Task: estimate the ML-r2SCAN+rVV10 result for the Hg-Ga compound HgGa2 (P-3m1, No. 164) (remark: without LO-TO splitting).
Answer: top zone-centre optical mode 181 cm-1

Task: estimate the ML-hybrid DFT (HSE06) result for K2ZnGeO4 (Pca21).
Answer: enthalpy of formation -1.76 eV atom⁻¹

Task: estimate the ML-DFT (r2SCAN) result for a neutral Se vacancy in V5Se8 (vanadium selenide) (C2/m, No. 12) (selenium chemical potential at its upper limit).
Answer: formation enthalpy 2.33 eV

Q: What does ML-r2SCAN on a learned potential's paths give for migration of the O vacancy in Ca6La2O (calcium lanthanum oxide) (Fm-3m, No. 225) (path: the easiest)?
A: The migration energy barrier is 2.37 eV.

Q: What does ML-RPBE give for the (100) surface plane of RuP (ruthenium monophosphide) (P213, No. 198)?
A: The E_ads(H) from RPBE is -0.10 eV.

Q: What does ML-DFT (r2SCAN) give for NaSr4GdYAl(BO3)6 (P1, No. 1) (temperature: 300)?
A: The direction-averaged phonon thermal conductivity of the isotopically pure crystal at room temperature from the Boltzmann transport equation with r2SCAN is 1.61 W/m·K.

Q: What does ML-DFT (r2SCAN) give for MgTiAl2Ge2O10 (Cmm2, No. 35)?
A: The enthalpy of formation is -2.71 eV atom⁻¹.

Q: What does ML-DFT (r2SCAN) give for the Al2O3–crystalline V3HfN4 interface (remark: a learned potential made the glass)?
A: The rigid work of separation is 1.40 J m⁻².